Machine-learning estimates, not calculations

baddeleyite (ZrO2), Cl interstitial next to the H interstitial (Cl_i–H_i) by estimated HSE06 hybrid DFT -> complex binding energy (positive means attraction) for EF at midgap 0.31 eV
monoclinic HfO2, Lu-on-Hf substitution next to a Ni-on-Hf substitution (LuHf–NiHf) by ML-predicted HSE06 hybrid DFT -> complex binding energy (positive means attraction) for neutral defects 0.78 eV
InGaZnO4 in P2/m, Al-on-Zn substitution next to a Re-on-Zn substitution (AlZn–ReZn), ordered alloy by estimated HSE06 hybrid DFT -> complex binding energy (positive means attraction) for Al_Zn^{•} + Re_Zn^{•} ⇌ (Al_Zn–Re_Zn)^{••} -0.27 eV
Si2N2O in Cmc21, Na-on-Si substitution next to a Zr-on-Si substitution (NaSi–ZrSi) by ML-estimated HSE06 hybrid DFT -> complex binding energy (positive means attraction) for neutral defects 0.83 eV